Surrogate-model predictions

Task: estimate the ML-estimated r2SCAN+rVV10 result for R-3 Mo3Te4(01-12) on Pm-3m FeNi3(110).
Answer: interface separation energy 2.12 J/m²

Task: estimate the ML-estimated r2SCAN+rVV10 result for P6/mmm NbAu2 (10-10) deposited on Pnma Cr3C2 (001).
Answer: interface separation energy 5.18 J/m²

Task: estimate the ML-estimated r2SCAN+rVV10 result for Fd-3m Ge (110) deposited on Fm-3m NaI (110).
Answer: interface separation energy 0.41 J/m²

Task: estimate the ML-estimated r2SCAN+rVV10 result for Im-3m W (100) deposited on Pm-3m Ti3InN (111).
Answer: interface separation energy 4.73 J/m²

Q: What does ML-estimated r2SCAN+rVV10 give for I4/mcm TiSb2(110) on P4/nmm LaCuOSe(101) (remark: this method failed a lab check: work of separation)?
A: The interface separation energy is 1.41 J/m².

Q: What does ML-estimated r2SCAN+rVV10 give for Pt3Sn (111) deposited on ZrC (110) (remark: this method has passed no lab check, and failed one on pairs that react)?
A: The work of interfacial separation per unit area is 3.88 J/m².

Q: What does ML-estimated r2SCAN+rVV10 give for P63/mmc CrSb (0001) deposited on Pm-3m Ni3Ge (111)?
A: The interface separation energy is 2.42 J/m².

Q: What does ML-estimated r2SCAN+rVV10 give for P63/mmc Zn (0001) deposited on P63/mmc Be (10-10)?
A: The interface separation energy is 2.01 J/m².

Q: What does ML-estimated r2SCAN+rVV10 give for Fm-3m Ac (110) deposited on P-3m1 AgScSe2 (10-10) (remark: this method failed a lab check: work of separation)?
A: The interface separation energy is 2.02 J/m².

Q: What does ML-estimated r2SCAN+rVV10 give for Fm-3m NdTe(100) on P4/mbm Nb3B2(100)?
A: The interface separation energy is 2.16 J/m².

Task: estimate the ML-estimated r2SCAN+rVV10 result for Co (0001) deposited on ZnO (10−10) (remark: this method failed a lab check: a work of adhesion's change between two substrates).
Answer: work of interfacial separation per unit area 1.76 J/m²

Q: What does ML-estimated r2SCAN+rVV10 give for P63/mmc La(0001) on I4/mmm NbPd3(112)?
A: The interface separation energy is 3.08 J/m².

Task: estimate the ML-estimated r2SCAN+rVV10 result for Sc (0001) deposited on Ta-terminated TaB2 (0001) (remark: this method has passed no lab check, and failed one on pairs that react).
Answer: work of interfacial separation per unit area 3.7 J/m²

Task: estimate the ML-estimated r2SCAN+rVV10 result for C2/m In2Si2O7 (010) deposited on Fm-3m Cs2PtCl6 (111).
Answer: interface separation energy 0.57 J/m²

Q: What does ML-estimated r2SCAN+rVV10 give for P63/mmc Tm (10-10) deposited on P6/mmm La10Si8O3 (10-10)?
A: The interface separation energy is 2.22 J/m².

Task: estimate the ML-estimated r2SCAN+rVV10 result for Cmcm Hf3AlN(001) on Pnma SrSnO3(001) (remark: this method failed a lab check: work of separation).
Answer: interface separation energy 3.79 J/m²

Task: estimate the ML-estimated r2SCAN+rVV10 result for Fm-3m Ag (110) deposited on Fm-3m Co2MnSn (110).
Answer: interface separation energy 2.4 J/m²

Q: What does ML-estimated r2SCAN+rVV10 give for Ca (001) deposited on MgTiO3 (0001) (remark: this method failed a lab check: a work of adhesion's change between two substrates)?
A: The work of interfacial separation per unit area is 1.63 J/m².

Task: estimate the ML-estimated r2SCAN+rVV10 result for Tl (0001) deposited on CaMoO4 (001) (remark: this method failed a lab check: a work of adhesion's change between two substrates).
Answer: work of interfacial separation per unit area 0.4 J/m²

Task: estimate the ML-estimated r2SCAN+rVV10 result for Im-3m W (100) deposited on P4/nmm CuMnAs (100).
Answer: interface separation energy 3.9 J/m²

Task: estimate the ML-estimated r2SCAN+rVV10 result for P-3m1 BaMg2Sb2 (10-11) deposited on P42/mnm ZnSb2O6 (100).
Answer: interface separation energy 1.09 J/m²

Task: estimate the ML-estimated r2SCAN+rVV10 result for P4/mmm CoPt (001) deposited on P-4m2 InGaAs2 (001) [zincblende (100)] (remark: this method failed a lab check: work of separation).
Answer: interface separation energy 3 J/m²

Task: estimate the ML-estimated r2SCAN+rVV10 result for I4/mcm SrS2 (112) deposited on P-4m2 AlInAs2 (100) [zincblende (110)].
Answer: interface separation energy 1.16 J/m²

Q: What does ML-estimated r2SCAN+rVV10 give for Pm-3m SmRh (110) deposited on I-42m Zr3GeO8 (001) (remark: this method failed a lab check: work of separation)?
A: The interface separation energy is 2.28 J/m².